Estimates for ideal, clean interfaces

the orthorhombic ZrPtGe(100)/hexagonal WSe2(0001) interface was studied in ML-r2SCAN+rVV10 (remark: this method failed a lab check: work of separation), where its work of separation equals 1.3 J/m².

the orthorhombic RbO(001)/hexagonal K3As(10-10) interface was studied in ML-r2SCAN+rVV10, where its work of separation equals 0.3 J/m².

Within ML-r2SCAN+rVV10, the defect chalcopyrite ZnAl2Te4(100)/matlockite-type PbBrF(001) interface is found to have a work of separation of 0.2 J/m².

Within ML-r2SCAN+rVV10, the L21 Co2MnGe(100)/cubic ZrN(100) interface is found to have a work of separation of 3.1 J/m².

F-43m ScPdSb(100) on Pm-3m SrTiO3(100) was studied in ML-r2SCAN+rVV10, where its work of separation equals 1.2 J/m².

Within ML-r2SCAN+rVV10, the orthorhombic ZnGeN2(100)/monoclinic V2O5(001) interface is found to have a work of separation of 0.7 J/m².

Fm-3m Tl2PtCl6(100) on P43212 ZnP2(001) was studied in ML-r2SCAN+rVV10, where its work of separation equals 0.4 J/m².

the hexagonal Ru(10-11)/tetragonal TiH2(101) interface was studied in ML-r2SCAN+rVV10, where its work of separation equals 3.8 J/m².

the bcc Li(110)/δ-Ni2Si(100) interface was studied in ML-r2SCAN+rVV10, where its work of separation equals 2.3 J/m².

Within ML-r2SCAN+rVV10, the tetragonal Pd4Se(001)/cubic Ar(111) interface (remark: this method failed a lab check: work of separation) is found to have a work of separation of 0.2 J/m².

Within ML-r2SCAN+rVV10, the B2 HoRh(110)/MoSi2-type TaNi2(112) interface is found to have a work of separation of 3.5 J/m².

Within ML-r2SCAN+rVV10, the tetragonal Nb4O5(101)/orthorhombic PtSi(011) interface is found to have a work of separation of 2.1 J/m².